Neural-network predictions for real and hypothetical materials (not calculations)

Pd(111) on Hf-ended HfB2(0001) (aluminium diboride structure) | ML-r2SCAN+rVV10 (remark: this method failed a lab check) | work of separation 5.66 J/m²
P-4m2 Ga2AsP(001) [zincblende (100)] on I-4 ZnGa2S4(100) | ML-r2SCAN+rVV10 with HSE06 band edges | valence offset (film less substrate) 2.04 eV
trigonal NiGeTeO₆ [P312], Ge-on-Te antisite (GeTe) | ML-HSE06 hybrid DFT (remark: further charges may be stable) | transition level above valence band (0/-1) 0.97 eV
orthorhombic Nd₅Y₃O₁₂ [I2₁2₁2₁] | ML-HSE06 hybrid DFT | electronic permittivity 3.65
Ba₂ZrO₄(001) (I4/mmm) on MgI₂(011̄1) (P3̄m1) | ML-r2SCAN+rVV10 with HSE06 band edges | valence offset (film less substrate) 0.18 eV
BePd on ZnTe(001) | ML-r2SCAN meta-GGA | interface energy 0.93 J/m²
Ga₀.₃₁₂₅Al₀.₆₈₇₅As/Ga₀.₉₃₇₅Al₀.₀₆₂₅As grown on Si₀.₅Ge₀.₅(001) | ML-HSE06 + SOC (remark: this method failed a lab check) | hole barrier from the first layer into the second -0.35 eV
monolayer WSe₂/Sb(011̄2) interface | ML-r2SCAN+rVV10 | unrelaxed work of separation 0.35 J/m²